Approximate values from a learned model for real and hypothetical materials (not first-principles results).

compound, space group, system, functional, surface energy σ [J m⁻²]
RbTlCr2O8, R-3, (0001) surface, ML-r2SCAN, 0.2